Approximate values from a learned model for materials that may not exist (not simulated directly)

ML-r2SCAN gives ZrV2SnSb3P (P4mm) a mean imaginary part of the interband dielectric function from 800 to 2500 nm of 26.7. ML-r2SCAN predicts that Ca2AlGaIr2Pd2 (P-62m) has a mean imaginary part of the interband dielectric function from 800 to 2500 nm of 37.6. ML-r2SCAN predicts that LaCdSnMoAu2 (Cm) has a mean imaginary part of the interband dielectric function from 800 to 2500 nm of 28.3. ML-r2SCAN+rVV10 predicts that Sc4Te7 (P-42m) has a mean imaginary part of the interband dielectric function from 800 to 2500 nm of 2.7. ML-r2SCAN gives Sn8In4ON3 (Ima2) a mean imaginary part of the interband dielectric function from 800 to 2500 nm of 32.8. ML-r2SCAN predicts that Sc4Sb3Au (P4/mmm) has a mean imaginary part of the interband dielectric function from 800 to 2500 nm of 22.8. ML-r2SCAN gives MnCr4Ga2Fe2Ir (R-3m) a mean imaginary part of the interband dielectric function from 800 to 2500 nm of 33.8. ML-r2SCAN predicts that Ti2RuTa (P4/mmm) has a mean imaginary part of the interband dielectric function from 800 to 2500 nm of 33.8. ML-r2SCAN gives Y4RuCu (F-43m) a mean imaginary part of the interband dielectric function from 800 to 2500 nm of 39.8. ML-r2SCAN predicts that PtSb6Se3S2 (C2/m) has a mean imaginary part of the interband dielectric function from 800 to 2500 nm of 20.9. ML-r2SCAN+rVV10 predicts that AgSe2Zr4 (C2/m) has a mean imaginary part of the interband dielectric function from 800 to 2500 nm of 32.7. ML-r2SCAN predicts that Tc6GaGe (P4/mmm) has a mean imaginary part of the interband dielectric function from 800 to 2500 nm of 45.5.